Rough figures, taken from calculations and perturbed at random.

Approximate HSE predicts the binding energy for E_F = E_v + E_g/2 (energy released on pairing) for the Be(Ga)-F(O) associate in beta-Ga2O3 to be about 1.2 eV.
Within approximate r²SCAN, the binding energy for Si(In)[+1] + Zn(In)[+1] → (Si(In)-Zn(In))[+2] (energy released on pairing) for the Si(In)-Zn(In) associate in bixbyite In2O3 (Ia-3) (remark: the host may rearrange around Si_In–Zn_In(+2); the host may rearrange around Zn_In(+1)) comes to 0.04 eV.
The approximate r²SCAN number for the binding energy for Al(Hf)[0] + La(Hf)[0] → (Al(Hf)-La(Hf))[0] (energy released on pairing) of the Al(Hf)-La(Hf) associate in HfO2 (Pca2_1) (remark: the host may rearrange around Al_Hf–La_Hf(0)) is about 1.51 eV.
When a vacancy of Ge next to a vacancy of Si in zinc-blende SiGe (F-43m, an ordered alloy) (remark: v_Ge–v_Si can rearrange into a lower defect; v_Ge(-1) can rearrange into a lower defect) is treated with approximate r²SCAN, the binding energy for V(Ge)[−1] + V(Si)[−1] → (V(Ge)-V(Si))[−2] (energy released on pairing) is about 1.8 eV.
In approximate HSE, the binding energy for Y(Sn)[+1] + Y(Sn)[+1] + 2 e⁻ → (Y(Sn)-Y(Sn))[0] (energy released on pairing) associated with the Y(Sn)-Y(Sn) associate in tetragonal SnO is 0.52 eV.
When La on Al's site next to Ti on Al's site in alpha-Al2O3 (R-3c) is treated with approximate r²SCAN, the binding energy for La(Al)[0] + Ti(Al)[+1] → (La(Al)-Ti(Al))[+1] (energy released on pairing) is 0.35 eV.
As for the B(Be)-V(O) associate in wurtzite BeO (P6_3mc) (remark: B_Be–v_O can rearrange into a lower defect), the binding energy for B(Be)[+1] + V(O)[0] → (B(Be)-V(O))[+1] (energy released on pairing) with approximate HSE comes out at 0.63 eV.
Our approximate HSE estimate of the binding energy for Ga(In)[0] + V(In)[−1] → (Ga(In)-V(In))[−1] (energy released on pairing) for the Ga(In)-V(In) associate in bixbyite In2O3 (Ia-3) is about 0.17 eV.
In this work, the binding energy for Si(Sc)[+1] + V(O)[0] → (Si(Sc)-V(O))[+1] (energy released on pairing) for Si on Sc's site next to a vacancy of O in cubic Sc2O3 (Ia-3) at the approximate PBE0 level is 0.65 eV.
The binding energy for La(Hf)[−1] + W(Hf)[0] → (La(Hf)-W(Hf))[−1] (energy released on pairing) obtained with approximate HSE for the La(Hf)-W(Hf) associate in ordered Hf0.5Zr0.5O2 (Pc, an ordered alloy) is about 0.04 eV.
Based on approximate HSE, the binding energy for C(S)[0] + Ti(Mo)[0] → (C(S)-Ti(Mo))[0] (energy released on pairing) for the C(S)-Ti(Mo) associate in 2H-MoS2 is estimated at 0.5 eV.
For the Li(Mg)-Sc(Mg) associate in B1 MgO, the approximate PBE0 binding energy for Li(Mg)[−1] + Sc(Mg)[+1] → (Li(Mg)-Sc(Mg))[0] (energy released on pairing) is about 0.48 eV.
For As on Ge's site next to F on O's site in rutile GeO2 (P42/mnm), the approximate HSE binding energy for As(Ge)[−1] + F(O)[+1] → (As(Ge)-F(O))[0] (energy released on pairing) is 1.3 eV.
The binding energy for Al(Sn)[0] + Al(Sn)[0] → (Al(Sn)-Al(Sn))[0] (energy released on pairing) for Al on Sn's site next to Al on Sn's site in rutile SnO2 (P42/mnm), according to approximate HSE, is 0.43 eV.
